ML estimates for materials that may not exist:

Co4Ni7Ti [P-3m1]
functional: ML-r2SCAN meta-GGA
maximum plasma frequency: 5.30 eV

AgCaPdPt [Amm2]
functional: ML-r2SCAN meta-GGA
maximum plasma frequency: 5.19 eV

Cu12NiIr3 [Pmmm]
functional: ML-r2SCAN meta-GGA
maximum plasma frequency: 5.19 eV

Sr3MnB24 [Pmmm]
functional: ML-r2SCAN meta-GGA
maximum plasma frequency: 1.53 eV

DyPtAl [Pnma]
functional: ML-r2SCAN meta-GGA
maximum plasma frequency: 4.12 eV

ZrNbPdSi2 [C2/m]
functional: ML-r2SCAN meta-GGA
maximum plasma frequency: 3.02 eV

BaMgRh2 [P-3m1]
functional: ML-r2SCAN meta-GGA
maximum plasma frequency: 3.61 eV

SrMg5Sc2 [Immm]
functional: ML-r2SCAN meta-GGA
maximum plasma frequency: 3.63 eV

Lu6Al2GaRu3 [P4/mmm]
functional: ML-r2SCAN meta-GGA
maximum plasma frequency: 4.39 eV

Y6Ta8Al16Zn13 [Pmmm]
functional: ML-r2SCAN meta-GGA
maximum plasma frequency: 2.95 eV

Ba2Ni3Ga [Fmmm]
functional: ML-r2SCAN meta-GGA
maximum plasma frequency: 3.48 eV

HfPt5As [P4/mmm]
functional: ML-r2SCAN meta-GGA
maximum plasma frequency: 3.13 eV

FeCo2Pt2 [Cmmm]
functional: ML-r2SCAN meta-GGA
maximum plasma frequency: 6.64 eV

TiPt2Cu [I4/mmm]
functional: ML-r2SCAN meta-GGA
maximum plasma frequency: 6.38 eV

Ti2Al15In2Ga [R3m]
functional: ML-r2SCAN meta-GGA
maximum plasma frequency: 4.24 eV

YScZn17 [R3m]
functional: ML-r2SCAN meta-GGA
maximum plasma frequency: 4.32 eV